# ML estimates for materials that may not exist

Q: What does an ML model of the study of adsorption in HSE06 (starting from r2SCAN's structures) give for the (100) surface of Ca2Ge3O8 (C2/m)?
A: The Ead of F using HSE06 is 1.20 eV.

Task: estimate the ML-r2SCAN result for the (131) surface of Hf6SI5 (C2/m).
Answer: r2SCAN-calculated fluorine adsorption energy ΔE_F -1.98 eV

Task: estimate the ML-RPBE result for a (111) slab of Al3PtNi2 (P4/mmm).
Answer: OH adsorption energy using the revised PBE functional of Hammer, Hansen and Nørskov -0.64 eV

Q: What does ML-r2SCAN give for a (001) slab of CuPdBaP2 (I-4m2)?
A: The r2SCAN-calculated oxygen adsorption energy ΔE_O is -0.88 eV.